# Machine-learning estimates

Compound & Method & Remark & Formation energy [eV/atom] \\
\hline
amorphous Sn–Ti–O (25.7 at.% Sn, 7.7 at.% Ti and 66.7 at.% O) & ML-r2SCAN+rVV10 & a learned potential made the glass & -2.09 \\
FeCuB glass (atomic ratio Fe:Cu:B = 75:12:13) & ML-r2SCAN & a learned potential made the glass & 0.10 \\
amorphous Zn–In–Sn–O (20.4 at.% Zn, 20 at.% In, 3 at.% Sn and 56.5 at.% O) & ML-r2SCAN+rVV10 & a learned potential made the glass & -1.68 \\
amorphous GeAsSe (atomic ratio Ge:As:Se = 12:46:42) & ML-r2SCAN+rVV10 & a learned potential made the glass & -0.03 \\
amorphous ZnGeSe (atomic ratio Zn:Ge:Se = 26:42:32) & ML-r2SCAN+rVV10 & a learned potential made the glass & -0.21 \\
amorphous Fe63B31Ni6 & ML-r2SCAN & a learned potential made the glass & -0.03 \\
amorphous Hf66Si26Zr8 oxide & ML-r2SCAN+rVV10 & a learned potential made the glass & -3.50 \\
amorphous Si–La–Ta–O (16.6 at.% Si, 10.5 at.% La, 6.8 at.% Ta and 66 at.% O) & ML-r2SCAN+rVV10 & a learned potential made the glass & -3.25 \\
amorphous Hf–B–Y–O–N (28.5 at.% Hf, 8.1 at.% B, 5.9 at.% Y, 16.7 at.% O and 40.8 at.% N) & ML-r2SCAN+rVV10 & a learned potential made the glass & -2.17 \\
amorphous Ta–Y–Zn–Si–O (19.9 at.% Ta, 6.4 at.% Y, 3.2 at.% Zn, 2.6 at.% Si and 67.8 at.% O) & ML-r2SCAN+rVV10 & a learned potential made the glass & -3.11 \\
amorphous Hf–Nb–P–O (14.1 at.% Hf, 11.6 at.% Nb, 4.9 at.% P and 69.4 at.% O) & ML-r2SCAN+rVV10 & a learned potential made the glass & -3.16 \\
amorphous Fe68B10W14Al8 & ML-r2SCAN & a learned potential made the glass & 0.14 \\
amorphous Pb–Ba–O (40 at.% Pb, 10 at.% Ba and 50 at.% O) & ML-r2SCAN+rVV10 & a learned potential made the glass & -1.51 \\
amorphous NTeOH (atomic ratio N:Te:O:H = 8:68:8:16, density 2.322 g/cm³) & ML-r2SCAN+rVV10 & a learned potential made the glass & 0.04 \\
amorphous BiSbSe (atomic ratio Bi:Sb:Se = 17:19:64) & ML-r2SCAN+rVV10 & a learned potential made the glass & -0.17 \\
amorphous Ge33Ag38Te29 & ML-r2SCAN+rVV10 & a learned potential made the glass & 0.11 \\
amorphous Te–B–Nb–O (20 at.% Te, 13 at.% B, 2.1 at.% Nb and 64.9 at.% O) & ML-r2SCAN+rVV10 & a learned potential made the glass & -1.64 \\
amorphous Ti–La–O (22.7 at.% Ti, 12.8 at.% La and 64.5 at.% O) & ML-r2SCAN+rVV10 & a learned potential made the glass & -3.54 \\
amorphous Si81Zr19 oxynitride with 18% N & ML-r2SCAN+rVV10 & a learned potential made the glass & -2.67 \\
amorphous La–Nb–O (19 at.% La, 15 at.% Nb and 66 at.% O) & ML-r2SCAN+rVV10 & a learned potential made the glass & -3.41 \\
MoZr glass (atomic ratio Mo:Zr = 83:17) & ML-r2SCAN & a learned potential made the glass & 0.26 \\
amorphous Nb–Zr–O–N (29.8 at.% Nb, 1.2 at.% Zr, 53.1 at.% O and 15.9 at.% N) & ML-r2SCAN+rVV10 & a learned potential made the glass & -2.50 \\
amorphous Co60Al17Ni14Cu9 & ML-r2SCAN & a learned potential made the glass & -0.02 \\
amorphous Nb–Y–Hf–O–N (19.7 at.% Nb, 8.2 at.% Y, 6.1 at.% Hf, 50.1 at.% O and 15.8 at.% N) & ML-r2SCAN+rVV10 & a learned potential made the glass & -2.84 \\